Machine-learning estimates, not calculations

At the surrogate r2SCAN+rVV10 level, hexagonal NdGa₂(10-12)/tetragonal ThOS(001) (remark: this method failed a lab check: work of separation) shows an ideal work of separation (W_sep) of 1.17 J/m2.
At the surrogate r2SCAN+rVV10 level, P42/mnm MoO2(001) on Pnma Sr3GeO(010) (remark: this method failed a lab check: work of separation) shows an ideal work of separation (W_sep) of 2.05 J/m2.
According to surrogate r2SCAN+rVV10, cubic TaC(100)/tetragonal BiOBr(001) (remark: this method failed a lab check: work of separation) has an ideal work of separation (W_sep) of 0.57 J/m2.
According to surrogate r2SCAN+rVV10, P63mc CdSe(11-20) on Fm-3m ZrO2(110) has an ideal work of separation (W_sep) of 0.64 J/m2.
At the surrogate r2SCAN+rVV10 level, cubic SrTl(111)/cubic Ti₃AlC(111) shows an ideal work of separation (W_sep) of 2.36 J/m2.
According to surrogate r2SCAN+rVV10, cubic MgS(100)/cubic LiAlSi(100) has an ideal work of separation (W_sep) of 0.66 J/m2.
According to surrogate r2SCAN+rVV10, cubic K(111)/cubic ZnS(111)A (remark: this method failed a lab check: work of separation) has an ideal work of separation (W_sep) of 0.88 J/m2.
At the surrogate r2SCAN+rVV10 level, cubic TbZn(110)/orthorhombic BiGaO₃(001) (remark: this method failed a lab check: work of separation) shows an ideal work of separation (W_sep) of 2.32 J/m2.
At the surrogate r2SCAN+rVV10 level, cubic Fe₄N(110)/rhombohedral CaCN₂(01-12) (remark: this method failed a lab check: work of separation) shows an ideal work of separation (W_sep) of 1.49 J/m2.
According to surrogate r2SCAN+rVV10, tetragonal PbTiO₃(100)/cubic TlBr(110) has an ideal work of separation (W_sep) of 0.72 J/m2.
According to surrogate r2SCAN+rVV10, tetragonal Zr₃Te(110)/hexagonal TaGe₂(10-10) has an ideal work of separation (W_sep) of 4.08 J/m2.
At the surrogate r2SCAN+rVV10 level, P-6m2 WC(10-11) on R-3m B13C2(01-12) shows an ideal work of separation (W_sep) of 4.63 J/m2.
According to surrogate r2SCAN+rVV10, hexagonal Ti₂GaN(10-10)/hexagonal Sr₃GaN₃(10-11) (remark: this method failed a lab check: work of separation) has an ideal work of separation (W_sep) of 1.35 J/m2.
According to surrogate r2SCAN+rVV10, hexagonal CoSn(20-21)/tetragonal TaO₂(100) has an ideal work of separation (W_sep) of 1.4 J/m2.
At the surrogate r2SCAN+rVV10 level, Immm Sr2PdO3(001) on Pm-3m BaSnO3(110) shows an ideal work of separation (W_sep) of 0.92 J/m2.
At the surrogate r2SCAN+rVV10 level, rhombohedral Ni₃C(10-14)/cubic SrTe(100) (remark: this method failed a lab check: work of separation) shows an ideal work of separation (W_sep) of 1.6 J/m2.